Crystal  Symmetry  Method  Hole polaron effective mass [m_0]
BeZnSe2  I41md  ML-r²SCAN+rVV10 and r²SCAN  0.65